Crystal  Space group  Case  Theory  Remark  Result
Na₂FeSe₂ (sodium iron selenide)  Ibam, #72  (121) facet  ML-r2SCAN  -  ionisation energy 3.6 eV
LaCoSn3  Cmmm  -  ML-r2SCAN  -  B0 74 GPa
Zr₃Ga₂C (zirconium gallium carbide)  Pbcm, #57  -  ML-r2SCAN  -  formation enthalpy -0.8 eV/atom
Na3Y5Zn9Ga4S24  P21/m  (20-1) surface  ML-r2SCAN+rVV10  -  surface formation energy 0.7 J/m2
4H-SiC with a La₀.₅Ti₀.₅O₁.₀₇N₀.₄₆ overlayer  -  -  ML-r2SCAN with hybrid band edges  a learned potential made the glass; this method failed a lab check  conduction band offset of the insulator with respect to the semiconductor -0.3 eV
Zr₆TaSb₂ (zirconium tantalum antimonide)  P6̄2m, #189  (213̄0) facet  ML-r2SCAN  -  surface formation energy 1.6 J/m2
CoSrSiOsO₆  F4̄3m, #216  temperature: 300  ML-r2SCAN  -  average lattice thermal conductivity κL at 300 K without isotope scattering (Boltzmann transport equation, r2SCAN) 5 W m-1 K-1
AgHg2GaS4  I-42m  (102) surface  ML-r2SCAN  -  E_ads of H₂O (r2SCAN) -0.7 eV
Ag₆Ge₆Sb₅AsS₁₈  P1, #1  (12̄0) facet  ML-r2SCAN  -  surface formation energy 0.3 J/m2
YAl7N8  Cm  N on Al's site  ML-r2SCAN with HSE06 band edges  further charges may be stable  (-1/0) CTL above the VBM 2.5 eV
Ag₂ZnSiS₄(010) [Pc] with a MgO₂H₂(0001) [P3̄m1] overlayer  -  -  ML-r2SCAN+rVV10 with HSE06 band edges  -  valence band offset of the film with respect to the substrate 1.0 eV
MgGaO₅P  C2/c, #15  -  ML-HSE06  -  high-frequency dielectric constant ε∞ 2.9
LiErTe₂ (lithium erbium telluride)  R3̄m, #166  (123̄2) facet, from the bulk band edges  ML-r2SCAN  4f levels left out  ionisation energy 5.0 eV
Ta₂Zr₃PrSi₅C  R3̄m, #166  (101̄7) facet  ML-r2SCAN  -  surface formation energy 1.8 J/m2
Hf₄CuGe (hafnium copper germanide)  Pbcm, #57  -  ML-r2SCAN  -  resistivity ρ at 300 K 104 uOhm cm
PtSiS₃  C2/m, #12  -  ML-HSE06  -  estimated bandgap energy 2.4 eV
amorphous Mg-Se-S-Te (25 at.% Se, 22 at.% S and 20 at.% Te, balance Mg)  -  -  ML-r2SCAN with HSE06's shift  a learned potential made the glass; this method failed a lab check  estimated Tauc bandgap Eg 1.7 eV
Mg2S3  I212121  -  ML-r2SCAN+rVV10  -  estimated bandgap energy 2.3 eV
Hf₂Ti₂N (hafnium titanium nitride)  P4/mmm, #123  -  ML-r2SCAN  -  Drude plasma frequency 3.6 eV
SiO₂(101̄1) [P3₂21] with a Sr₂ZnN₂(001) [I4/mmm] overlayer, lattice match 2  -  -  ML-r2SCAN+rVV10 with HSE06 band edges  -  valence band offset of the film with respect to the substrate 4.6 eV
LaNbGa₂O₄ (lanthanum niobium gallium oxide)  P1̄, #2  -  ML-r2SCAN  -  B0 92 GPa
ordered Ga₀.₂₅Al₀.₇₅N  P4̄3m, #215  Si_Ga center  ML-r2SCAN with HSE06 band edges  further charges may be stable  (0/+1) CTL above the VBM 4.6 eV
amorphous Se-As-Ge (13 at.% As and 12 at.% Ge, balance Se)  -  -  ML-r2SCAN+D3  a learned potential made the glass  per-atom formation energy -0.1 eV/atom
Sr₃La₄O₉ (strontium lanthanum oxide)  R32, #155  (0001) facet, from the bulk band edges  ML-HSE06  -  ionisation energy 3.1 eV